About these data: all values are estimated by a machine-learned model of the named method and are neither calculated nor measured. Some random noise has been added.

In the ML-estimated hybrid DFT (HSE06) description of the P2C2V cluster in Si, the total binding energy (energy released on assembling the neutral cluster from isolated neutral defects) is 4.57 eV.
Method: ML-estimated r2SCAN+rVV10; property: impurity-modified work of separation; structure: Cu(001) on rutile-structured MgF2(110) with 1/3 ML of N between them (remark: this method failed a lab check: a work of adhesion's change between two substrates); value: 0.4 J/m^2.
For reference, the ML-estimated DFT (r2SCAN) dopant segregation energy (positive if the dopant prefers the semiconductor interior to every interface site) for a single Ni interstitial at the Pt2Ge/Si(111) interface (remark: an idealized interface) is -1.24 eV.
Using ML-estimated DFT (r2SCAN), we find that the relaxed separation work (lower of the values for leaving the impurity on the film or on the substrate) for a film of Rh(111) on zircon-structured ZrSiO4(100) with N at an areal density of 5.1 nm^-2 at the interface (remark: not checked against measurements) is about 0.6 J/m^2.
As for the interface between CuAu(101) and Zr-ended aluminium diboride-structured ZrB2(0001) containing a sheet density of 3.8e14 F atoms per cm² (remark: not checked against measurements), the interfacial work of separation with ML-estimated DFT (r2SCAN) comes out at 1.76 J/m^2.
ML-estimated r2SCAN+rVV10 impurity-modified work of separation for Ti(0001) bonded to WC-ended ζ-Fe2N-structured W2C(110) with 5.0 atoms of C per square nanometre in between (remark: this method has passed no lab check, and failed one on pairs that react): 5.2 J/m^2.
What does ML-estimated hybrid DFT (HSE06) give for the binding energy (> 0 is attractive) for neutral pair from neutral constituents of the titanium-sodium pair (Ti_i–Na_i) in zinc-blende GaP (F-43m, #216)? 0.3 eV.
ML-estimated hybrid DFT (HSE06) binding energy (positive if they attract) (between neutral defects) for interstitial Al next to interstitial H in cubic BAs (F-43m): about 1.54 eV.
Entry for a molybdenum interstitial paired with cobalt at a substitutional site in germanium (Ge): ML-estimated hybrid DFT (HSE06) association energy (energy cost of separating the pair) for neutral defects = about 2.3 eV.
For the Ba(Si)-Ta(Ge) associate in zinc-blende SiGe (No. 216, ordered alloy), ML-estimated hybrid DFT (HSE06) gives the pair binding energy (neutral pair from neutral constituents, isolated defects minus complex) as about 2.9 eV.
In the case of X1 oxyorthosilicate-structured La2SiO5(-101) coated with In(101), with Al at an areal density of 11.7 nm^-2 at the boundary (remark: this method failed a lab check: a work of adhesion's change between two substrates), the film-substrate work of separation (including relaxation, with the impurity remaining on the surface where it is more stable) from ML-estimated r2SCAN+rVV10 is 1.2 J/m^2.
[ML-estimated hybrid DFT (HSE06)] The stepwise interstitial binding energy for a monovacancy with two Mg substituted in its first shell in Ge after capturing a single Ru interstitial (remark: all defects neutral) is 2.10 eV.
If you need the total association energy (energy released when the vacancy and all dopants come together, all species neutral) for a monovacancy with one Bi and two C substituted in its first shell in diamond cubic Si (Fd3̄m, #227), ML-estimated hybrid DFT (HSE06) gives 3.23 eV.
In this work, the relaxed separation work for a film of Os(0001) on fluorite-structured PbF2(110) with 5.1 atoms of Cl per square nanometre at the interface (remark: this method failed a lab check: a work of adhesion's change between two substrates) at the ML-estimated r2SCAN+rVV10 level is 0.5 J/m^2.
The ML-estimated r2SCAN+rVV10 value of the interfacial work of separation (both surfaces relaxed, impurity retained by the one that binds it more strongly) for Cu(111) deposited over a sheet density of 6.9e14 S atoms per cm² on rhombohedral trifluoride-structured AlF3(01-12) (remark: this method failed a lab check: a work of adhesion's change between two substrates) is 0.3 J/m^2.
